ML-HSE06 + spin-orbit coupling predicts that In0.4375Al0.5Ga0.0625P/Al0.25Ga0.75As0.625P0.375 on GaP(001) (remark: this method failed a lab check) has a valence band offset (In<sub>0.4375</sub>Al<sub>0.5</sub>Ga<sub>0.0625</sub>P relative to Al<sub>0.25</sub>Ga<sub>0.75</sub>As<sub>0.625</sub>P<sub>0.375</sub>) of -0.5 eV.
ML-RPBE predicts that the RuCoAsO<sub>6</sub> (010) surface (P1) has a ΔE_CO* (RPBE) of -0.7 eV.
ML-r2SCAN+rVV10 predicts that bilayer Ni<sub>2</sub>BiTe<sub>2</sub> (remark: this method failed a lab check) has a work of separation of 0.44 J m-2.
ML-DFT-r2SCAN predicts that SnZnLi<sub>2</sub>O<sub>4</sub> (I-42m) has an electron effective mass m* of 0.4 m_e.
ML-DFT-r2SCAN gives Ta6ZnGa (Amm2) a bulk modulus of 191 GPa.
ML-DFT-r2SCAN gives Al<sub>6</sub>In<sub>17</sub>HoO<sub>36</sub> (P1) a formation energy per atom of -2.3 eV/atom.
ML-r2SCAN+rVV10 with HSE06 band edges predicts that K(110) on Hf-ended SrHfO3(101) (orthorhombic perovskite structure) has an n-type Schottky barrier of 0.9 eV.
ML-r2SCAN with HSE06's shift predicts that amorphous 51.9HfO<sub>2</sub>·23.5La<sub>2</sub>O<sub>3</sub>·24.7SnO<sub>2</sub> (remark: a learned potential made the glass; this method failed a lab check) has an estimated Tauc gap energy E<sub>T</sub> of 4.8 eV.